Surrogate-model predictions for possibly hypothetical materials (not calculations).

| crystal | symmetry | system | method | remark | result |
|---|---|---|---|---|---|
| YCo4Zn | F-43m, cubic | - | ML-r²SCAN | - | bulk modulus 131 GPa |
| Ni2VPb | Cmmm, orthorhombic | neutral Pb vacancy (Vac_Pb), Pb-rich | ML-r²SCAN | - | formation energy 1.34 eV |
| R-3m Ca2PI (10-14)/Fm-3m CeO2 (110) heterojunction, coincidence cell 2 | - | - | ML-r²SCAN+rVV10 with HSE06 band edges | - | valence offset (film less substrate) 2.47 eV |
| K2Sc2TeS6 | C2/m, monoclinic | - | ML-r²SCAN+rVV10 | - | shear modulus 24.7 GPa |
| 1L Bi2Se3 supported on IrO2 (110) | - | - | ML-r²SCAN+rVV10 with HSE06 band edges | this method failed a lab check | electron barrier -0.23 eV |
| Ba2InSbO | P1, triclinic | - | ML-r²SCAN | - | electron effective mass 0.34 electron masses |
| amorphous SiO2/HfO2 with an oxide layer of 75% B and 25% Nd | - | - | ML-r²SCAN | a learned potential made the glass; this method failed a lab check; the HfO2 is largely crystalline | threshold shift -0.312 V |
| Bi3O2S3 | I4/mmm, tetragonal | Cu in an interstitial position (Cu_i) | an ML model of the study of a defect (r²SCAN+rVV10, against HSE06's band edges) | further charges may be stable | defect's formation energy in mid-gap, under the growth that favours it 0.90 eV |